A fitted model's guesses for possibly hypothetical materials (not simulated directly).

When a-TiO2–PbO–Nb2O5 (71.7 mol% TiO2, 21.4 mol% PbO, 7 mol% Nb2O5) is calculated with ML-r2SCAN+rVV10 (remark: a learned potential made the glass), the Young's modulus (Y) is 85 GPa.
When AgYSe2 in P-3m1 is calculated with ML-GW (G0W0 from r2SCAN), the estimated band gap is 2.20 eV.
We ran ML-DD-RSH-CAM on P_Ga in GaP (gallium(III) phosphide) in F-43m (remark: further charges may be stable) and found that its (1+/0) thermodynamic transition level above the valence band edge is 1.37 eV.
When Sc2Y in P6/mmm is calculated with ML-r2SCAN meta-GGA, the estimated band gap is 0.00 eV.
When a-Si0.8Ta0.11Al0.09O1.16N0.57 is calculated with an ML model of a learned potential, the density is 3.28 g/cm3.
We ran ML-r2SCAN meta-GGA on Sr3Ni4Ge4 in Immm and found that its electron-phonon resistivity at 300 K is 41.7 μΩ cm.
We ran ML-r2SCAN meta-GGA on TlRu on amorphous Al2O3 (remark: a learned potential made the glass) and found that its work of separation W_sep without relaxation is 0.30 J/m2.
When a (100) slab of CaHo3Ta3Bi2O16 in Cmc21 is calculated with ML-r2SCAN+rVV10, the surface formation energy is 1.31 J/m2.